formula, space group, case, theory, remark, result
C10H8Cl4O6Pb, C2/c, N incorporated on the O sublattice (N(O)), ML-DD-RSH-CAM, further charges may be stable, trap level E_t − E_v (0/+1) 1.5 eV
K3NbTeS3, P1, -, ML-r2SCAN+rVV10, -, ΔE_f -1.3 eV/atom
Ga4Si, C2/m, -, ML-r²SCAN, -, plasma frequency 9.0 eV
Ge3Mn2, P4/mmm, -, ML-r²SCAN, -, estimated bandgap energy 0.0 eV
VTi2B6, C2/m, -, ML-r²SCAN, -, incompressibility 269 GPa
amorphous Si92Zr8 oxynitride with 20% N, -, -, ML-r²SCAN, a learned potential made the glass, low-frequency dielectric constant 5.4
Sc7Tl3Te2S13, P-1, "interstitial Sc (Sc(i)) diffusion, ion charge: 3, path: the easiest", ML-r2SCAN on a learned potential's paths, -, migration energy ΔE_m 1.7 eV
R-3m NaHoS2(10-14) on P63/mmc MoTe2(0001), -, -, ML-r2SCAN+rVV10, this method failed a lab check, interface separation energy 0.3 J/m²
melt-quenched amorphous 64.2SnO2·16.8SiO2·13.7ZnO·5.3Ga2O3, -, -, ML-r2SCAN+rVV10, a learned potential made the glass, Young's modulus of elasticity 111 GPa
Y8In3Sn9Ge6Pd2, Ibam, -, ML-r²SCAN, -, shear modulus of elasticity 38 GPa
InAs0.625P0.375/GaAs on CdS0.6875Se0.3125(110), -, -, ML-HSE06 + SOC, this method failed a lab check, CBO (second layer − the first layer) -0.1 eV
melt-quenched amorphous 49WO3·44TeO2·7SiO2, -, -, ML-r2SCAN with HSE06's shift, a learned potential made the glass; this method failed a lab check, estimated band gap energy by the Tauc method 3.7 eV
Ta2Pt3Se8, Pbam, Ti incorporated on the Ta sublattice (Ti(Ta)), ML-r2SCAN with HSE06 band edges, further charges may be stable, trap level E_t − E_v (-1/0) 0.2 eV
MnIr2Zn5, I41/a, -, ML-r²SCAN, -, plasma frequency 3.7 eV
SrSm2Se4O2F8, I4/mmm, -, ML-r2SCAN+rVV10, -, shear modulus of elasticity 33 GPa
TcCo2Al4, P4/mmm, (112) surface, ML-r²SCAN, -, γ_surf 2.1 J/m²
Cu3Mo2O9, P21/m, -, ML-r²SCAN, -, α_V/3 at 300 K 11 ×10⁻⁶ K⁻¹
"In0.25Ga0.75As0.625Sb0.375–Ga0.9375Al0.0625Sb heterointerface, pseudomorphic on In0.625Ga0.375Sb(001)", -, -, ML-HSE06 + SOC, this method failed a lab check, CBO (second layer − the first layer) 0.6 eV
"BaSnO3–Sr0.5Ca0.5Hf0.75Sn0.25O3 heterointerface, pseudomorphic on La0.5Bi0.5InO3(001)", -, -, an ML model of a dielectric-dependent hybrid + SOC, this method failed a lab check, CBO (second layer − the first layer) 3.4 eV
In6Si4PtW7, R-3, -, ML-r²SCAN, -, ΔE_f 0.0 eV/atom
RuAl (110) on a wolframite-type ZnWO4 (010) substrate, -, -, ML-r2SCAN+rVV10 with HSE06 band edges, -, Schottky barrier height for electrons 0.5 eV
Na2MgSi5O12 clinopyroxene, -, "Al incorporated on the Si sublattice (Al(Si)), growth conditions most conducive to defect formation", ML-r2SCAN with HSE06 band edges, further charges may be stable, midgap formation energy -0.4 eV
Mg3Zn26Ag3, Fm-3m, (331)-oriented surface, ML-r²SCAN, -, γ_surf 1.0 J/m²
Li19UMn15O42, P-62c, -, ML-r2SCAN+U, -, estimated bandgap energy 1.4 eV
P5H10, P21/c, -, ML-HSE06, -, estimated bandgap energy 3.8 eV
LiCrO3, R-3, 300 K, ML-r²SCAN, -, isotopically pure lattice thermal conductivity 5 W m⁻¹ K⁻¹
tetragonal Pd4S (001)/cubic Si (111), -, -, ML-r2SCAN+rVV10, this method failed a lab check, interface separation energy 3.9 J/m²
RhCoAs2, P4/nmm, (110)-oriented surface, ML-RPBE, -, energy of nitrogen adsorption with the revised Perdew–Burke–Ernzerhof (RPBE) functional 1.0 eV
HgZn4S5, R3m, (11-20) surface, ML-r2SCAN+rVV10, -, γ_surf 0.6 J/m²
Mg2HgS3, Cc, -, ML-r2SCAN+rVV10, -, effective mass of a hole (m*_h) 1.5 m_0
ordered Cu5SiAsSe1.75S5.25, P-1, "V(As) migration, ion charge: 1, path: the easiest", ML-HSE06 on a learned potential's paths, -, migration energy ΔE_m 1.0 eV
Cs3K3Po2Se, Fdd2, "Po migration by the interstitial mechanism, charge: 3, path: the easiest", ML-HSE06 on a learned potential's paths, -, migration energy ΔE_m 0.4 eV